orthorhombic ZrO2(210)/hexagonal TaSi2(10-10), coincidence cell 2 | ML-r²SCAN+rVV10 (remark: this method failed a lab check) | W_sep: 2.17 J m⁻²
trigonal HfSe2(0001)/monoclinic NdNbO4(010) | ML-r²SCAN+rVV10 (remark: this method failed a lab check) | W_sep: 0.35 J m⁻²
cubic Na(100)/cubic BP(110) | ML-r²SCAN+rVV10 (remark: this method failed a lab check) | W_sep: 1.08 J m⁻²
cubic HfIr3(110)/cubic KHgF3(110) | ML-r²SCAN+rVV10 (remark: this method failed a lab check) | W_sep: 2.67 J m⁻²
orthorhombic RuSb2(010)/tetragonal MgSiAs2(110), coincidence cell 3 | ML-r²SCAN+rVV10 (remark: this method failed a lab check) | W_sep: 1.07 J m⁻²
orthorhombic LaCrO3(100)/orthorhombic Co2Si(101) | ML-r²SCAN+rVV10 (remark: this method failed a lab check) | W_sep: 2.20 J m⁻²
tetragonal RuO2(110)/cubic ScN(100) | ML-r²SCAN+rVV10 (remark: this method failed a lab check) | W_sep: 1.40 J m⁻²
Im-3m Ta(110) on I4/mcm TlInSe2(110) | ML-r²SCAN+rVV10 (remark: this method failed a lab check) | W_sep: 1.81 J m⁻²
P42/mcm AgTaF6(001) on I-42d AgInTe2(001) | ML-r²SCAN+rVV10 (remark: this method failed a lab check) | W_sep: 0.40 J m⁻²
cubic Cs(110)/rhombohedral NiCl2(0001) | ML-r²SCAN+rVV10 (remark: this method failed a lab check) | W_sep: 0.81 J m⁻²
tetragonal LaOCl(001)/cubic CdTe(100) | ML-r²SCAN+rVV10 (remark: this method failed a lab check) | W_sep: 0.27 J m⁻²
trigonal La2O3(0001)/rhombohedral AlF3(01-12) | ML-r²SCAN+rVV10 (remark: this method failed a lab check) | W_sep: 0.98 J m⁻²
Fm-3m MgSe(100) on F-43m ZnSe(110) | ML-r²SCAN+rVV10 (remark: this method failed a lab check) | W_sep: 0.48 J m⁻²
cubic LaSb(100)/tetragonal BaS3(101), coincidence cell 2 | ML-r²SCAN+rVV10 (remark: this method failed a lab check) | W_sep: 0.75 J m⁻²
cubic Nb(110)/monoclinic Nb2O5(100) | ML-r²SCAN+rVV10 (remark: this method failed a lab check) | W_sep: 3.35 J m⁻²
orthorhombic LiB3O5(100)/orthorhombic Cu3Al(100) | ML-r²SCAN+rVV10 (remark: this method failed a lab check) | W_sep: 0.77 J m⁻²
tetragonal CuAu(001)/tetragonal SnO2(100) | ML-r²SCAN+rVV10 (remark: this method failed a lab check) | W_sep: 1.92 J m⁻²
R-3m KLaS2(10-14) on Fm-3m Cu(111), fit 3 | ML-r²SCAN+rVV10 (remark: this method failed a lab check) | W_sep: 1.13 J m⁻²
TaN(10-11) (P-62m)/orthorhombic Sr2In2O5(100) | ML-r²SCAN+rVV10 (remark: this method failed a lab check) | W_sep: 2.96 J m⁻²
monoclinic SrBi2O4(100)/tetragonal Nb3Si2(100) | ML-r²SCAN+rVV10 (remark: this method failed a lab check) | W_sep: 1.60 J m⁻²
cubic ZnTe(110)/orthorhombic V2MoO8(010) | ML-r²SCAN+rVV10 (remark: this method failed a lab check) | W_sep: 0.65 J m⁻²
orthorhombic Ga(111)/6H SiC(10-10) | ML-r²SCAN+rVV10 (remark: this method failed a lab check) | W_sep: 3.13 J m⁻²
tetragonal Ta5Si3(110)/cubic CdSe(110) | ML-r²SCAN+rVV10 (remark: this method failed a lab check) | W_sep: 2.14 J m⁻²
Pm-3m PrMg(100) on Pnma Cs2S(100) | ML-r²SCAN+rVV10 (remark: this method failed a lab check) | W_sep: 0.42 J m⁻²
cubic SiC2N4(110)/orthorhombic GdGaO3(100) | ML-r²SCAN+rVV10 (remark: this method failed a lab check) | W_sep: 0.97 J m⁻²
hexagonal Os(0001)/cubic Cs2TeCl6(111) | ML-r²SCAN+rVV10 (remark: this method failed a lab check) | W_sep: 0.58 J m⁻²
Fm-3m Ca(100) on I-42d CuBSe2(110) | ML-r²SCAN+rVV10 (remark: this method failed a lab check) | W_sep: 1.72 J m⁻²
cubic LaMg2(111)/hexagonal Zr(0001) | ML-r²SCAN+rVV10 (remark: this method failed a lab check) | W_sep: 2.40 J m⁻²
P63/mmc Ti2GaN(0001) on Pm-3m TmIn3(111) | ML-r²SCAN+rVV10 (remark: this method failed a lab check) | W_sep: 3.26 J m⁻²
Im-3m Na(100) on Fm-3m Au(100), fit 3 | ML-r²SCAN+rVV10 (remark: this method failed a lab check) | W_sep: 1.71 J m⁻²
Fm-3m Co2MnSi(110) on I-42d CuInSe2(110) | ML-r²SCAN+rVV10 (remark: this method failed a lab check) | W_sep: 1.76 J m⁻²
Im-3m Li(111) on Fm-3m CoSi2(110), fit 3 | ML-r²SCAN+rVV10 (remark: this method failed a lab check) | W_sep: 2.44 J m⁻²